Surrogate-model predictions

Within ML-predicted r2SCAN+rVV10, Cmcm YSi(010) on P42/mnm SnO2(101) (remark: this method failed a lab check: work of separation) is found to have a work per unit area to separate the interface into two free surfaces of 3.2 J/m^2. Within ML-predicted r2SCAN+rVV10, Ca₂V₂O₇(100) (P1̄) deposited on OsAl₂(001) (I4/mmm) is found to have a work per unit area to separate the interface into two free surfaces of 2.39 J/m^2.